These calculated values have been blurred a little, so none is exact

With approximate HSE06, we obtain for beryllium on the gallium site next to a vacant nitrogen site in wurtzite GaN an equilibrium binding energy at the conduction band's bottom of 0.94 eV. Calculations on a complex of Si occupying one Hf site and the Zr-on-Hf substitution at nearest-neighbour separation in monoclinic HfO2 with approximate HSE06 yield a binding energy (positive if they attract) (between neutral defects) of 0.23 eV. Calculations on Al_Si bound to a nearest-neighbour Si vacancy [-1] in SiC (space group F-43m) (3C) with approximate r2SCAN (remark: The program warned of excitonic_instability at the lowest form or on the highest hop, so an electronic state may not be the lowest; At the highest saddle the closed shell isn't the lowest electronic state; If the spin changes on the way, to 2 unpaired electrons, the barrier in r2SCAN could be as low as 4.79 eV; If the spin changes on the way, to 2 unpaired electrons, the barrier in HSE06 could be as low as 5.42 eV) yield a kinetic barrier to long-range diffusion (in all three dimensions) of 5.61 eV.